Neural-network predictions for materials that may not exist (not calculations):

ReO3-type ScF3(110)/hexagonal MoSe2(0001) interface
functional: ML-r2SCAN+rVV10 with HSE06 band edges
valence band step from MoSe2 to ScF3: -6.61 eV

P63mc BeO(0001)A on P3121 Te(10-10)
functional: ML-r2SCAN+rVV10 with HSE06 band edges
valence band step from Te to BeO: -3.68 eV

Cmcm InPO4(010) on P42/mnm ZrO2(110)
functional: ML-r2SCAN+rVV10 with HSE06 band edges
valence band step from ZrO2 to InPO4: -0.67 eV

chalcopyrite AgAlTe2(110)/cubic InP(100) interface
functional: ML-r2SCAN+rVV10 with HSE06 band edges
valence band step from InP to AgAlTe2: 0.23 eV

cubic InAs(110)/hexagonal CrSi2(10-10) interface
functional: ML-r2SCAN+rVV10 with HSE06 band edges
valence band step from CrSi2 to InAs: -0.33 eV

P2/c InTaO4(010) on F-43m GaAs(110)
functional: ML-r2SCAN+rVV10 with HSE06 band edges
valence band step from GaAs to InTaO4: -3.11 eV

R-3c AlF3(01-12) on Cmce Bi2TeO6(010)
functional: ML-r2SCAN+rVV10 with HSE06 band edges
valence band step from Bi2TeO6 to AlF3: -2.98 eV

orthorhombic ThS2(100)/cubic GaAs(110) interface
functional: ML-r2SCAN+rVV10 with HSE06 band edges
valence band step from GaAs to ThS2: -1.34 eV

trigonal SrSb2O6(10-12)/orthorhombic InPO4(001) interface, fit 3
functional: ML-r2SCAN+rVV10 with HSE06 band edges
valence band step from InPO4 to SrSb2O6: -1.31 eV

cubic CaS(100)/rhombohedral CdCN2(01-12) interface
functional: ML-r2SCAN+rVV10 with HSE06 band edges
valence band step from CdCN2 to CaS: 0.22 eV

loellingite FeAs2(010)/tetragonal InGaAs2(100) [zincblende (110)] interface
functional: ML-r2SCAN+rVV10 with HSE06 band edges
valence band step from InGaAs2 to FeAs2: -0.54 eV

P-4m2 AlInP2(001) [zincblende (100)] on Fm-3m GeTe(100)
functional: ML-r2SCAN+rVV10 with HSE06 band edges
valence band step from GeTe to AlInP2: -1.13 eV

SiO2(001) (P4_12_12)/cubic ThO2(111) interface
functional: ML-r2SCAN+rVV10 with HSE06 band edges
valence band step from ThO2 to SiO2: -1.14 eV

tetragonal Sr2TiO4(110)/monoclinic BiVO4(110) interface
functional: ML-r2SCAN+rVV10 with HSE06 band edges
valence band step from BiVO4 to Sr2TiO4: 0.15 eV

Fd-3m ZnFe2O4(110) on F-43m InP(110), fit 2
functional: ML-r2SCAN+rVV10 with HSE06 band edges
valence band step from InP to ZnFe2O4: -1.24 eV

C2/c BiO2(100) on Fd-3m ZnAl2S4(111)
functional: ML-r2SCAN+rVV10 with HSE06 band edges
valence band step from ZnAl2S4 to BiO2: -1.06 eV

rhombohedral Sb2Te3(0001)/monoclinic XeF4(100) interface
functional: ML-r2SCAN+rVV10 with HSE06 band edges
valence band step from XeF4 to Sb2Te3: 4.06 eV

C2/c BiO2(100) on P31c Si3N4(10-10)
functional: ML-r2SCAN+rVV10 with HSE06 band edges
valence band step from Si3N4 to BiO2: -0.84 eV

orthorhombic CoAsS(120)/hexagonal Sr3GaN3(10-11) interface
functional: ML-r2SCAN+rVV10 with HSE06 band edges
valence band step from Sr3GaN3 to CoAsS: 0.02 eV

cubic SrTiO3(110)/cubic NbRuSb(110) interface
functional: ML-r2SCAN+rVV10 with HSE06 band edges
valence band step from NbRuSb to SrTiO3: -2.95 eV

tetragonal SnO2(110)/rhombohedral YOF(0001) interface
functional: ML-r2SCAN+rVV10 with HSE06 band edges
valence band step from YOF to SnO2: -0.61 eV

R-3m TlSbTe2(10-14) on Fmmm Cs2P3(100)
functional: ML-r2SCAN+rVV10 with HSE06 band edges
valence band step from Cs2P3 to TlSbTe2: 0.02 eV

orthorhombic PtF4(100)/rhombohedral Al2O3(01-12) interface
functional: ML-r2SCAN+rVV10 with HSE06 band edges
valence band step from Al2O3 to PtF4: 0.44 eV

orthorhombic Al4CO4(010)/orthorhombic Ag3PS4(110) interface
functional: ML-r2SCAN+rVV10 with HSE06 band edges
valence band step from Ag3PS4 to Al4CO4: -2.04 eV